Estimates, from a fitted model

ML-estimated band-gap energy [electron volts]:
Gd2Se2(CN2) (P-3m1) = 2.8
CuTbV2S6 = 0.69
CdBrF = 4.7
LaN5Ge3 = 3.1
Ba3TiTe9Zr2 (P-3m1) = 0.08
Sr2Zr5N8 = 2.0
W0.05Mo0.95O2 = 1.1
Cd3Ru2MoS10 = 1.2